Throughout this document, values are a machine-learned model's estimates of what the named functional would produce, not calculations or measurements. Some random noise has been added.

We report the ML-HSE06 trapping energy (energy released when the neutral cluster binds one more neutral interstitial) for the defect in germanium made by adding an interstitial Ni atom to a cluster of two C substituted next to a vacancy as about 3.10 eV.
Property: binding energy (separated minus paired, all defects neutral); system: an extra N atom between lattice sites as a nearest neighbour of C at an interstitial site in germanium; ML-HSE06 value: 2.5 eV.
With the ML-r2SCAN+rVV10 functional, the film-substrate work of separation (including relaxation, with the impurity remaining on the surface where it is more stable) for CuAu(101) bonded to B-ended aluminium diboride-type NbB2(0001) with an amount of Cl equivalent to 0.62 ML in between (remark: this method has passed no lab check, and failed one on pairs that react) works out to about 1.07 J/m2.
Question: For a layer of Au(111) on a substrate of B-type pentoxide-type Nb2O5(111) with 12.9 atoms of Cl per square nanometre sandwiched between them (remark: not checked against measurements), what is the relaxed separation work (lower of the values for leaving the impurity on the film or on the substrate) in ML-r2SCAN? Answer: 0.09 J/m2.
Based on ML-HSE06, the total binding energy (fully separated minus clustered, neutral charge states throughout) for a dopant-vacancy complex of composition TeGa3V in Si (Fd-3m) is estimated at 7.1 eV.
System: one Te atom in place of a host Si atom sitting between the Cr film and the SiGe(001) surface (remark: an idealized interface); functional: ML-r2SCAN; interfacial segregation energy (energy at the preferred interface site, taking the semiconductor interior as zero): about -2.0 eV.
Using ML-r2SCAN+rVV10, we find that the interfacial work of separation for a film of Ce(001) on TaSi2(10-11) (C40 structure) with 13.5 F atoms per square nanometre at the interface (remark: this method has passed no lab check, and failed one on pairs that react) is 1.82 J/m².
We report the ML-HSE06 neutral-pair binding energy (positive when the pair is more stable than its separate neutral parts) for germanium with Cr on a host lattice site sitting right next to the B_i defect as 2.0 eV.
ML-HSE06 puts the defect-pair binding energy for interstitial Nb directly beside one P atom in place of a host As atom in InGaAs2 (remark: all defects neutral) at 0.3 eV.
We consider the Pd(111)/SiO2(101) (α-cristobalite structure) interface with 8.6 atoms of B per square nanometre (remark: not checked against measurements), for which the ML-r2SCAN interfacial work of separation is about 0.0 J/m2.
Result for the ZrIr2/Si(001) interface with a single vanadium interstitial (remark: an idealized interface), ML-r2SCAN level, bulk-to-interface segregation energy: -1.11 eV.
The table lists the ML-HSE06 attachment energy (one extra neutral interstitial joining a neutral cluster, positive if bound) for silicon containing an interstitial W atom attached to the vacancy-dopant cluster Al2V as about 2.9 eV.
Here the work of adhesion (energy per area to part the interface into relaxed surfaces, leaving the impurity where the energy is lower) for Ti(0001) on SnO2(110) (rutile structure) with 0.92 ML of Cl between them (remark: not checked against measurements) is given by ML-r2SCAN as 0.68 J/m².
When a vacancy with four Ge on neighbouring lattice sites in silicon after capturing interstitial Li is treated with ML-HSE06, the neutral-interstitial binding energy is 1.96 eV.
Density functional theory with ML-r2SCAN puts the interfacial work of separation for an overlayer of Ni(001) on β-gallia-type Ga2O3(010) with 1.2e15 N atoms per square centimetre at the buried interface (remark: not checked against measurements) at 0.1 J/m².
Within the ML-HSE06 approximation, the association energy (energy released on pairing, with all species neutral) for the nearest-neighbour pair of Sb on the Se sublattice and the Zn_W substitutional defect in monolayer WSe2 takes the value about 1.19 eV.
With the ML-r2SCAN functional, the segregation energy (final minus initial energy as the dopant leaves the semiconductor interior for the best interface site) for interstitial N at an interface site in the Ag3Sb (relaxed from COD 1510041)/Si(111) stack (remark: an idealized interface) works out to about -1.6 eV.
